# Surrogate-model predictions for materials that may not exist

With an ML model of a learned potential, we obtain for glassy silicon titanium oxide (Ti/(Si+Ti) = 0.39) a mass density ρ_m of 2.71 g/cc.

Calculations on amorphous Si71La19Ta10 oxide with an ML model of a learned potential yield a mass density ρ_m of 3.51 g/cc.

With an ML model of a learned potential, we obtain for glassy MgSiTiOx (Mg:Si:Ti = 47:31:22) a mass density ρ_m of 3.06 g/cc.

Calculations on glassy SiAlTiOx (Si:Al:Ti = 70:19:11) with an ML model of a learned potential yield a mass density ρ_m of 2.32 g/cc.

With an ML model of a learned potential, we obtain for glassy Si-La-O-N (cation ratio Si:La = 56:44, N/(N+O) = 0.21) a mass density ρ_m of 4.53 g/cc.

With an ML model of a learned potential, we obtain for glassy Ge–Se–S (32 at.% Ge, 49 at.% Se and 19 at.% S) a mass density ρ_m of 3.53 g/cc.

With an ML model of a learned potential, we obtain for glassy Si-Sc-O-N (cation ratio Si:Sc = 85:15, N/(N+O) = 0.28) a mass density ρ_m of 2.67 g/cc.

With an ML model of a learned potential, we obtain for glassy silicon titanium oxide (Si0.81Ti0.19O2) a mass density ρ_m of 2.34 g/cc.